Surrogate-model predictions

With ML-predicted r²SCAN+rVV10, we obtain for cubic TiW(100) [bcc (100)] covered by tetragonal TiAl(110) a work of separation of 3.3 J/m².
Calculations on cubic V₃Ge(110) covered by hexagonal Ru₇B₃(112̄0) with ML-predicted r²SCAN+rVV10 yield a work of separation of 6.4 J/m².